Estimates, from a fitted model

For each compound: ML-estimated volume per atom [Å³]; ML-estimated Debye temperature θ_D [K]; ML-estimated polycrystalline bulk modulus [GPa]
Li3H4O4Cr2F, 9.06, 492, 51
Ca2Fe(OCl)6, 19.00, 258, 32.6
YbNi, 18.94, 202, 76
Ca4Tl2Cu2HgO10, 13.61, 311, 114
Sb2Pd0.9Cu0.1, 22.6, 226, 94
Ca2NiGe2S6O, 21.1, 301, 52
Sr3La4Lu6W4O30, 13.46, 375, 132
BaSr(PO4)F2, 14.30, 360, 74